Output of a DFT surrogate for known or invented materials

Within ML-r²SCAN+rVV10, a film of tetragonal Na2HgO2(001) on rhombohedral RbSmSe2(0001) (remark: this method failed a lab check) is found to have a work of separation of 0.23 J/m^2.

Within ML-HSE06+SOC, the Si1−xGex (x = 0.3125)/Ge1−xSnx (x = 0.125) heterojunction on Si0.25Ge0.75(110) (remark: this method failed a lab check) is found to have a conduction band offset Ec(second layer) − Ec(first layer) of 0.01 eV.

Within ML-DFT (r2SCAN), orthorhombic CdZn2S3 in Cmc21, orthorhombic is found to have a static k value of 8.7.

Within ML-DFT (r2SCAN), B16Co12Fe63Si9 glass (remark: a learned potential made the glass) is found to have a ΔE_form of -0.03 eV/atom.

Within ML-r²SCAN+rVV10, the B-ended ZrB2(0001) (aluminium diboride structure)–Ag(111) interface (remark: this method failed a lab check) is found to have a work of separation of 2.94 J/m^2.

Within ML-DFT (r2SCAN), monoclinic ZnGa4As4S in Cm, monoclinic is found to have a κL (avg., isotopically pure, 300 K, r2SCAN-BTE) of 18.9 W/(m K).

a film of cubic Na2Se(111) on orthorhombic NiGe(001), fit 2 was studied in ML-r²SCAN+rVV10 (remark: this method failed a lab check), where its work of separation equals 0.66 J/m^2.

the Nb3Ir–GaN(0001) interface was studied in ML-r²SCAN with HSE06 band edges (remark: this method failed a lab check), where its φBn equals 0.65 eV.

Within ML-r²SCAN+rVV10 with HSE06 band edges, a Td-WTe2 contact to MoSi2N4 monolayer (remark: this method failed a lab check) is found to have a φBn of 0.95 eV.

a Ni(100) contact to MoSSe monolayer (Se side down) was studied in ML-r²SCAN+rVV10, where its unrelaxed separation energy per unit area equals 1.45 J/m^2.

Within ML-r²SCAN+rVV10, Fm-3m CaF2(111) on I4/mcm TlInSe2(211) (remark: this method failed a lab check) is found to have a work of separation of 0.32 J/m^2.

the In0.875Al0.125As0.375P0.625/CdS heterojunction on ZnTe(001) was studied in ML-HSE06+SOC (remark: this method failed a lab check), where its valence band offset Ev(first layer) − Ev(second layer) equals 0.98 eV.